Estimates, from a fitted model

ML-estimated Young's modulus [GPa]
BaCd<sub>3</sub>O<sub>4</sub>: 110
Sr2HoCu3O7: 170
Ta0.18Fe0.82: 250
Al<sub>6</sub>N: 130
La2Si3O9: 110
Si<sub>6</sub>Se<sub>9</sub>Sb<sub>10</sub>: 34
La<sub>0.13</sub>Y<sub>0.87</sub>MnSi: 140
HfNbNaN: 170
Fm-3m Ti<sub>0.36</sub>Ta<sub>0.43</sub>Nb<sub>0.042</sub>V<sub>0.168</sub>C: 503
Cl<sub>3</sub>Co: 35
Sm<sub>2</sub>B<sub>4</sub>Mo: 260
Mg<sub>2</sub>SnC: 80
FeYbO<sub>2</sub>(NO<sub>3</sub>): 100
Zr<sub>0.92</sub>Hf<sub>0.08</sub>: 100
C0.99B0.01: 1100
Ti2InSi0.94N0.06: 170